Machine-learning estimates, not calculations

- fluorite CaF2, interstitial Be next to a Cr_i interstitial: surrogate HSE06 pair binding energy at total charge +5 -1.83 eV
- monoclinic HfO2 (P21/c), I on the O site next to an O interstitial: surrogate HSE06 binding energy (positive if they attract) (I_O(+3) + O_i(0) → I_O–O_i(+3)) 1.96 eV
- silicon, Pt on the Si site beside a Pd_Si substitution: ML-predicted HSE06 fixed-charge binding energy (q = -1) 1.23 eV
- wurtzite GaN, first-neighbour pair formed by one As atom in place of a host N atom and Sr on the Ga sublattice: ML-predicted HSE06 (remark: shallow levels aren't counted) transition level for +1/0 relative to the VBM 0.8 eV
- 4H-SiC, Ga substituting for Si paired with a Co atom at an interstitial site: ML-predicted HSE06 complex binding energy for total charge 0 0.75 eV
- zinc-blende GaAs, Ca on Ga's site next to a vacancy of Ga: ML-estimated HSE06 (remark: shallow levels aren't counted) energy of the -3/-4 transition above the valence band top 1.18 eV
- cassiterite (SnO2), S occupying one O site immediately neighbouring the N interstitial: surrogate HSE06 complex binding energy for total charge 0 0.05 eV
- SiGe, ordered as zinc blende (the real alloy is random), As substituting for Si next to interstitial N: ML-predicted HSE06 complex binding energy with E_F at mid-gap 0.54 eV
- α-Al2O3, N_O-Ni_i complex: surrogate HSE06 (remark: shallow levels aren't counted) transition level below conduction band (+2/+1) 6.09 eV
- ZrO2 (P21/c), Mo interstitial in charge state +3, monoclinic: ML-r2SCAN kinetic barrier to long-range diffusion 2.49 eV
- HfZrO4 (Pc), Al_Hf-Zn_Zr complex, an ordered alloy: ML-HSE06 (remark: shallow levels aren't counted) transition level above valence band (+1/0) 0.61 eV
- α-quartz SiO2 (P3221), zinc on the silicon site next to a copper atom at an interstitial site: ML-HSE06 (remark: shallow levels aren't counted) E(-1/-3) − E_VBM 7.46 eV